Estimates, from a fitted model

# ML-estimated bulk modulus [GPa]; ML-estimated Debye temperature [K]
Si0.04C0.96O is 3.65, 160
YbGdO3 (#62) is 150, 390
CoIn3O6 (#148) is 195, 440
Ti3AlCo0.1C1.8 is 164, 730
Mo3Ni is 270, 430
K2PbSe2O8 is 40.0, 260
Sn5I14 is 10.2, 100
BaCe0.6Au0.3In0.019Al0.081O2.8 is 104, 320